These calculated values have been blurred a little, so none is exact.

The predicted change in the band offsets of AlAs relative to GaAs for B substituting for Al or Ga at the AlAs/GaAs(001) interface (1.56×10¹⁴ atoms/cm²), using approximate HSE, is about 0.00 eV.
The value we adopt for the approximate HSE migration energy (E_m) parallel to [0 0 1] of Cu diffusing interstitially in rutile GeO2 (doubly positive, unpaired electrons: 1) is about 0.36 eV.
We report the approximate r2SCAN+rVV10 work of interfacial separation for Ni3Ge(100) (Pm-3m) deposited on LaCuO3(01-12) (R-3c) as about 3.46 J m⁻².
For a nearest-neighbor B(Si)–Cu(i) pair in alpha-quartz SiO2, we find the approximate HSE binding energy E_b for neutral defects (energy released on pairing) to be 5.90 eV.
The approximate HSE prediction for the binding energy E_b for Mn(Ga) (q = -1) + S(N) (q = +1) → (Mn(Ga)–S(N)) (q = 0) (energy released on pairing) of a nearest-neighbor Mn(Ga)–S(N) pair in GaN is 0.74 eV.
For the metastable trap depth E_c − E_t (+3/+2) for a nearest-neighbor S(O)–Li(i) pair in β-Ga2O3 (C2/m, monoclinic), the approximate HSE value is 2.13 eV.
Density functional theory with approximate HSE puts the highest transition state energy for dopant hopping for Sc migration by the vacancy mechanism in ZnTe (F-43m, zinc-blende, on Zn's site, paired with a vacancy of Zn, charge -1) at 0.7 eV.
